Surrogate-model predictions

Ag in interstitial configuration with charge +2 in polar orthorhombic HfO2 was studied in surrogate HSE06, where its hopping barrier for long-range diffusion equals 1.83 eV.
Within estimated r2SCAN, La_Si + V_Si complex, q = -2 in SiC (4H) is found to have a hopping barrier for long-range diffusion of 3.85 eV.
Within ML-HSE06, a Be_Al substitution beside Be substituting for Al in α-Al2O3 is found to have a binding energy for Be_Al(0) + Be_Al(+1) → Be_Al–Be_Al(+1) of 1.01 eV.
The first-neighbour pair formed by interstitial O and one N atom in place of a host O atom in quartz (SiO2) (P3221) was studied in estimated HSE06 (remark: shallow levels aren't counted), where its transition level above valence band (+1/0) equals 1.83 eV.